Estimates, from a fitted model

For each compound: ML-estimated mean atomic volume [Å³ per atom]; ML-estimated Debye temperature θ_D [K]; ML-estimated bulk modulus [GPa]; ML-estimated linear thermal expansion coefficient [10⁻⁶/K]; ML-estimated point of fusion [K]
CaP2H7C2ISn6, 18.95 202 23.3 20.3 630
Zn4NaP3, 18.86 311 53 19.5 1200
GdGePt2, 18.46 232 143 11.1 1800
MoAg4Nb9Na3O29, 12.36 412 134 9.6 1300
Ni3Li2B, 10.84 392 114 15.4 1200
V3MgKO9, 14.83 394 48.2 9.7 1200
CuSeO4, 12.29 341 54 12.8 850
La2Si4O11, 13.41 468 89 7.4 1700
Ti2Na9K2AsO12, 14.28 422 55 21.3 1200
Zn3PrAsS3, 20.9 309 68 12.8 1600
Ag2IClO3, 17.83 151 32.2 24.4 660
K2HMo2NO6, 15.84 260 26.6 30.3 830
C8H5Br3ClNO, 14.79 180 9.8 31.5 470
WCsPO6 (Fddd, #70), 15.75 315 58 11.2 1300
Au2PrNi4, 15.44 269 141 12.3 1500
Cd2Li4Si3O10, 11.07 514 86 10.3 1500
W3Ni3Ti2Sr9O25, 12.25 435 151 10.7 2100
Y6Ca2S7Se4, 25.4 286 63 9.9 1900
Y2Cr3O12, 15.74 341 44.1 8.3 1300
Al0.252Cu0.168In2Se3, 27.6 187 36.5 12.1 1100
CrAl5H8N2, 10.71 596 51 12.9 1000
GeTe3O8, 14.28 297 39.9 13.2 1000
Y6Ga4Pd13, 18.02 257 116 13.4 1500
Yb0.1Lu0.9F3, 12.14 350 98 13.7 1500